Surrogate-model predictions

Q: What does surrogate HSE give for the S-P pair (SO–PO) in bixbyite indium(III) oxide (remark: shallow levels aren't counted)?
A: The charge-state transition level (-/+) referenced to the VBM is 2.47 eV.

Task: estimate the ML-HSE result for Mn on Al's site next to a vacancy of Al in wurtzite AlN (P63mc) (remark: shallow levels aren't counted).
Answer: charge-state transition level (2-/-) referenced to the VBM 2.49 eV

Task: estimate the surrogate HSE result for F on O's site next to Nb on Si's site in alpha-quartz SiO2 (P3221) (remark: shallow levels aren't counted).
Answer: charge-state transition level (2-/-) referenced to the VBM 7.04 eV

Q: What does estimated HSE give for the vacancy-N pair (VMo–NS) in 2H-molybdenum disulphide (remark: shallow levels aren't counted)?
A: The charge-state transition level (2-/-) referenced to the VBM is 0.9 eV.

Task: estimate the surrogate HSE result for the La-In pair (LaHf–InHf) in monoclinic hafnia (remark: shallow levels aren't counted).
Answer: charge-state transition level (0/+) referenced to the VBM 0.35 eV

Task: estimate the surrogate HSE result for As on O's site next to a vacancy of Sn in rutile SnO2 (P42/mnm) (remark: shallow levels aren't counted).
Answer: charge-state transition level (3+/4+) referenced to the VBM 1.23 eV

Q: What does ML-estimated HSE give for the Fe-B pair (Feᵢ–B_Ga) in zinc-blende gallium arsenide (F-43m) (remark: shallow levels aren't counted)?
A: The charge-state transition level (0/+) referenced to the VBM is 0.79 eV.

Task: estimate the surrogate HSE result for La on Ca's site next to interstitial C in CaF2 (Fm-3m) (remark: shallow levels aren't counted).
Answer: charge-state transition level (+/2+) referenced to the VBM 4.25 eV

Q: What does surrogate HSE give for C on O's site next to interstitial Na in β-Ga2O3 (C2/m) (remark: shallow levels aren't counted)?
A: The charge-state transition level (3+/5+) referenced to the VBM is 1.85 eV.

Task: estimate the ML-predicted HSE result for the Co-P pair (Coᵢ–P_Si) in diamond cubic silicon (remark: shallow levels aren't counted).
Answer: charge-state transition level (0/+) referenced to the VBM 0.85 eV

Task: estimate the estimated HSE result for Na on Si's site next to Sr on Zr's site in ZrSiO4 (I41/amd) (remark: shallow levels aren't counted).
Answer: charge-state transition level (3-/2-) referenced to the VBM 2.15 eV

Task: estimate the surrogate HSE result for the Sr-C pair (SrB–CN) in h-boron nitride (P6₃/mmc) (remark: shallow levels aren't counted).
Answer: charge-state transition level (-/0) referenced to the VBM 3.12 eV

Q: What does estimated HSE give for the Be-Ti pair (Beᵢ–Ti_Si) in 4H-silicon carbide (remark: shallow levels aren't counted)?
A: The charge-state transition level (+/2+) referenced to the VBM is 1.86 eV.

Task: estimate the ML-estimated HSE result for the I-C pair (IO–CO) in alpha-aluminum oxide (remark: shallow levels aren't counted).
Answer: charge-state transition level (4+/5+) referenced to the VBM 1.18 eV

Task: estimate the estimated HSE result for the Li-Ge pair (LiZr–GeZr) in baddeleyite (zirconium dioxide) (remark: shallow levels aren't counted).
Answer: charge-state transition level (5-/3-) referenced to the VBM 4.26 eV

Q: What does ML-HSE give for W on Ge's site next to a vacancy of Ge in zinc-blende SiGe (F-43m) (an ordered alloy) (remark: shallow levels aren't counted)?
A: The charge-state transition level (2-/-) referenced to the VBM is 0.97 eV.

Q: What does surrogate HSE give for the vacancy-Sr pair (VGa–SrGa) in wurtzite gallium nitride (remark: shallow levels aren't counted)?
A: The charge-state transition level (-/0) referenced to the VBM is 1.58 eV.

Q: What does surrogate HSE give for Ag on Si's site next to O on Si's site in HfSiO4 (I41/amd) (remark: shallow levels aren't counted)?
A: The charge-state transition level (3-/2-) referenced to the VBM is 3.03 eV.

Q: What does ML-HSE give for the Co-W pair (Coᵢ–W_La) in hexagonal lanthana (remark: shallow levels aren't counted)?
A: The charge-state transition level (3-/2-) referenced to the VBM is 4.76 eV.

Q: What does ML-HSE give for Be on Ga's site next to Cl on P's site in zinc-blende GaP (F-43m) (remark: shallow levels aren't counted)?
A: The charge-state transition level (0/+) referenced to the VBM is 1.76 eV.

Q: What does ML-predicted HSE give for the P-F pair (PCd–FTe) in zinc-blende cadmium telluride (remark: shallow levels aren't counted)?
A: The charge-state transition level (0/2+) referenced to the VBM is 0.94 eV.

Q: What does ML-estimated HSE give for the Ti-Mg pair (TiC–MgC) in C (carbon) (Fd-3m) (remark: shallow levels aren't counted)?
A: The charge-state transition level (2-/-) referenced to the VBM is 5.02 eV.

Q: What does ML-estimated HSE give for the Hf-Ba pair (HfAl–BaAl) in rhombohedral perovskite LAO (remark: shallow levels aren't counted)?
A: The charge-state transition level (+/2+) referenced to the VBM is 0.9 eV.

Task: estimate the ML-predicted HSE result for the Sr-N pair (SrW–NS) in tungstenite (tungsten disulfide) (P6₃/mmc) (remark: shallow levels aren't counted).
Answer: charge-state transition level (-/0) referenced to the VBM 0.32 eV